Within ML-DFT-r2SCAN, (Ag,Gd)Ox-inserted amorphous SiO2/HfO2 (inserted cations: 75% Ag, 25% Gd) (remark: a learned potential made the glass; this method failed a lab check; the HfO2 is largely crystalline) is found to have a ΔVth of -0.89 V. Within ML-r2SCAN+rVV10, amorphous Zn51Al49 oxide (remark: a learned potential made the glass) is found to have a density (d) of 4.2 g/cm3. the (001) Al2HfO5 surface [Pnma, no. 62] (from the bulk band edges) was studied in ML-DFT-r2SCAN, where its ionization potential (IP) equals 8.2 eV. Within ML-HSE06 + SOC, the ZnTe/In0.25Ga0.75As0.25Sb0.75 heterojunction, pseudomorphic on MgSe0.3125Te0.6875(001) (remark: this method failed a lab check) is found to have a conduction band offset ΔEc (positive if lower in ZnTe) of -1.0 eV.